Rough figures, taken from calculations and perturbed at random

approximate HSE06 run on molybdenite (MoS₂) [P6₃/mmc], (F_S–Ti_Mo) defect complex finished: E_bind (positive if bound) for (F_S-Ti_Mo)⁻ formed from F_S⁰ + Ti_Mo⁻ = 1.36 eV
approximate HSE06 run on Ge, (Ga_Ge–S_Ge) defect complex finished: donor level (0/+) above Ev = 0.11 eV
approximate HSE06 run on bixbyite Y₂O₃, (F_O–Va_Y) defect complex (remark: the host may rearrange around F_O–v_Y(+1)) finished: E_bind (positive if bound) for (F_O-Va_Y)⁺ formed from F_O⁺ + Va_Y⁰ = 1.12 eV
approximate HSE06 run on zinc-blende GaP [F-43m], N on P's site next to a vacancy of P (remark: N_P–v_P can rearrange into a lower defect) finished: transition level (−/+) above Ev = 1.29 eV